ML-r2SCAN shifted to the HSE06 gap predicts that NiO<sub>12</sub>Se<sub>3</sub>Zr (R3c) has an ideal solar cell efficiency for a 0.5 μm thick absorber with direct absorption only of 0.0 %.

ML-r2SCAN+rVV10 shifted to the HSE06 gap gives C<sub>18</sub>H<sub>10</sub>Ca<sub>2</sub>CuO<sub>14</sub> (P-1) an ideal solar cell efficiency for a 0.5 μm thick absorber with direct absorption only of 0.1 %.

ML-r2SCAN+rVV10 shifted to the HSE06 gap predicts that C<sub>16</sub>H<sub>13</sub>Br<sub>2</sub>NbO (P2<sub>1</sub>/m) has an ideal solar cell efficiency for a 0.5 μm thick absorber with direct absorption only of 9.4 %.

ML-r2SCAN shifted to the HSE06 gap predicts that NNb<sub>7</sub>O<sub>36</sub>P<sub>6</sub>Sr<sub>2</sub> (P-1) has an ideal solar cell efficiency for a 0.5 μm thick absorber with direct absorption only of 0.2 %.

ML-r2SCAN+rVV10 shifted to the HSE06 gap predicts that K2Np2Tl3Pb3S10 (P-31m) has an ideal solar cell efficiency for a 0.5 μm thick absorber with direct absorption only of 20.7 %.

ML-r2SCAN+rVV10 shifted to the HSE06 gap predicts that BaBr<sub>6</sub>K<sub>4</sub> (Cmcm) has an ideal solar cell efficiency for a 0.5 μm thick absorber with direct absorption only of 0.0 %.

ML-r2SCAN shifted to the HSE06 gap predicts that AcKO<sub>6</sub>Os (P312) has an ideal solar cell efficiency for a 0.5 μm thick absorber with direct absorption only of 10.1 %.

ML-r2SCAN+rVV10 shifted to the HSE06 gap predicts that Nd3InSe6 (Cmc21) has an ideal solar cell efficiency for a 0.5 μm thick absorber with direct absorption only of 10.9 %.

ML-r2SCAN+rVV10 shifted to the HSE06 gap gives H<sub>11</sub>KLi<sub>14</sub>Te<sub>4</sub> (C2/c) an ideal solar cell efficiency for a 0.5 μm thick absorber with direct absorption only of 1.7 %.

ML-r2SCAN shifted to the HSE06 gap + spin-orbit coupling gives BiF<sub>5</sub>Zn (Immm) an ideal solar cell efficiency for a 0.5 μm thick absorber with direct absorption only of 0.1 %.

ML-r2SCAN shifted to the HSE06 gap predicts that MgGe2O5 (C2/c) has an ideal solar cell efficiency for a 0.5 μm thick absorber with direct absorption only of 0.0 %.

ML-r2SCAN shifted to the HSE06 gap gives Dy<sub>2</sub>OS<sub>2</sub> (P2<sub>1</sub>/c) an ideal solar cell efficiency for a 0.5 μm thick absorber with direct absorption only of 0.4 %.

ML-r2SCAN+rVV10 shifted to the HSE06 gap predicts that Br<sub>6</sub>TiTl<sub>2</sub> (C2/m) has an ideal solar cell efficiency for a 0.5 μm thick absorber with direct absorption only of 11.9 %.

ML-r2SCAN shifted to the HSE06 gap + spin-orbit coupling predicts that Bi<sub>4</sub>BrCl<sub>3</sub>O<sub>4</sub> (P4mm) has an ideal solar cell efficiency for a 0.5 μm thick absorber with direct absorption only of 2.0 %.

ML-r2SCAN+rVV10 shifted to the HSE06 gap predicts that Br<sub>14</sub>Cs<sub>8</sub>PbTh (I2<sub>1</sub>3) has an ideal solar cell efficiency for a 0.5 μm thick absorber with direct absorption only of 0.0 %.

ML-r2SCAN shifted to the HSE06 gap predicts that HoO(OH) (holmium oxyhydroxide) (P2<sub>1</sub>/m) has an ideal solar cell efficiency for a 0.5 μm thick absorber with direct absorption only of 0.0 %.

ML-r2SCAN+rVV10 shifted to the HSE06 gap gives PS<sub>3</sub>TeY (P-1) an ideal solar cell efficiency for a 0.5 μm thick absorber with direct absorption only of 16.8 %.

ML-r2SCAN shifted to the HSE06 gap predicts that O<sub>12</sub>PtTe<sub>3</sub>Tl<sub>2</sub> (R-3m) has an ideal solar cell efficiency for a 0.5 μm thick absorber with direct absorption only of 1.5 %.

ML-r2SCAN shifted to the HSE06 gap gives InNa<sub>2</sub>S<sub>4</sub>Sb (Pmn2<sub>1</sub>) an ideal solar cell efficiency for a 0.5 μm thick absorber with direct absorption only of 6.5 %.

ML-r2SCAN+rVV10 shifted to the HSE06 gap predicts that Ca<sub>2</sub>InLi<sub>2</sub>Sb<sub>3</sub> (C2) has an ideal solar cell efficiency for a 0.5 μm thick absorber with direct absorption only of 17.3 %.

ML-r2SCAN shifted to the HSE06 gap predicts that Ti2SeO4(PO4)2 (Pbcn) has an ideal solar cell efficiency for a 0.5 μm thick absorber with direct absorption only of 0.0 %.

ML-r2SCAN shifted to the HSE06 gap predicts that RhS<sub>3</sub>Tm (Pnma) has an ideal solar cell efficiency for a 0.5 μm thick absorber with direct absorption only of 24.3 %.

ML-r2SCAN shifted to the HSE06 gap gives O<sub>12</sub>Pt<sub>2</sub>PuTa<sub>2</sub>Y (P-1) an ideal solar cell efficiency for a 0.5 μm thick absorber with direct absorption only of 21.6 %.

ML-r2SCAN+U shifted to the HSE06 gap predicts that Ca2HfMoO6 (P21/c) has an ideal solar cell efficiency for a 0.5 μm thick absorber with direct absorption only of 15.5 %.